Every entry in this file is a machine-learned estimate of what the listed functional would return, not a calculated or measured result. Some random noise has been added.

With estimated HSE06, the binding energy (neutral pair relative to its separate neutral parts, positive if bound) for a pair of adjacent defects in Si comprising Ta at an interstitial site and one Ni atom in an interstitial position is about 1.0 eV.
For a system consisting of an interstitial H atom added to a vacancy whose nearest neighbours include four Te in Ge (remark: all defects neutral), the estimated HSE06 interstitial trapping energy is 0.98 eV.
For a system consisting of a single Se atom replacing Si and Cr substituting for Ge in adjacent positions in the SiGe lattice, the estimated HSE06 neutral complex binding energy is 2.2 eV.
Checked the estimated HSE06 interstitial binding energy (relative to the existing neutral cluster and a distant neutral interstitial, positive if bound) for the complex formed when an interstitial Ru atom joins a cluster of one Zn substituted next to a vacancy in germanium and got 3.2 eV.
What does estimated HSE06 give for the incremental binding energy (separate cluster and interstitial minus the combined complex, all neutral) of the defect in Ge made by adding a single Pt interstitial to a dopant-vacancy complex of composition Al3V? 3.92 eV.
Applied to the nearest-neighbour pair of one H atom in an interstitial position and the Au_i defect in SiGe (F-43m), estimated HSE06 gives the binding energy (cost of moving the two defects far apart, all species neutral) as 1.7 eV.
Property: pair binding energy (energy of the isolated neutral defects minus that of the neutral pair); system: the F_Ge substitutional defect adjacent to the Au interstitial in SiGe (F-43m); estimated HSE06 value: 3.6 eV.
Going by estimated HSE06, the neutral-interstitial binding energy for Si containing interstitial Cu attached to a monovacancy with two Be substituted in its first shell should be 2.93 eV.
With estimated HSE06, the incremental binding energy (separate cluster and interstitial minus the combined complex, all neutral) for a single O interstitial bound to the vacancy-dopant cluster Bi2V in Ge (Fd-3m) is 1.9 eV.
Density functional theory with estimated HSE06 puts the incremental binding energy (separate cluster and interstitial minus the combined complex, all neutral) for an interstitial Cl atom held at a cluster of two S substituted next to a vacancy in Si (Fd-3m) at 4.2 eV.
According to estimated HSE06, the binding energy (energy released when two neutral defects form a neutral pair) for substitutional Nb on the Ge site immediately neighbouring Li occupying one Ge site in Ge (Fd-3m) equals 2.4 eV.
In this work, the binding energy of the added interstitial for a single W interstitial added to a monovacancy with four Zn substituted in its first shell in Si (Fd-3m) (remark: all defects neutral) at the estimated HSE06 level is about 1.9 eV.
The table lists the estimated HSE06 pair binding energy (energy of the isolated neutral defects minus that of the neutral pair) for SiGe containing Au at a site normally held by Si and Re occupying one Si site as nearest neighbours as about 1.04 eV.
Question: For the 1NN complex of the V_Ge defect with the Ba_Ge substitutional defect in SiGe (F-43m), what is the binding energy (cost of moving the two defects far apart, all species neutral) in estimated HSE06? Answer: 3.4 eV.
In the estimated HSE06 description of the nearest-neighbour configuration of the Nb_Ge substitutional defect and Br on a host lattice site in Ge (Fd-3m), the neutral complex binding energy is 1.5 eV.
The cluster binding energy (isolated neutral vacancy and dopants minus the neutral cluster) that estimated HSE06 assigns to the vacancy-centred P2B2V cluster in germanium is 3.1 eV.
With exchange and correlation described by estimated HSE06, the capture energy (drop in energy on adding one neutral interstitial to the neutral cluster) for an extra Co atom between lattice sites trapped by a dopant-vacancy complex of composition Sn2V in Si (Fd-3m) is 2.66 eV.
